# Surrogate-model predictions for known or invented materials

At the ML-DFT (r2SCAN) level, Ca2RhH6 (calcium rhodium hydride) (space group Fm-3m) shows a light transmittance τv of a 10 nm layer of 96 %.
At the ML-DFT (r2SCAN) level, Sc2CrIn4Si2 (scandium chromium indium silicide) (space group I4/mmm) shows a light transmittance τv of a 10 nm layer of 19.7 %.